Within ML-r2SCAN+rVV10 with HSE06 band edges, As vacancy in ZnSnAs2 (space group I-42d) (remark: further charges may be stable) is found to have a charge-state transition level (0/−) referenced to the VBM of 0.49 eV.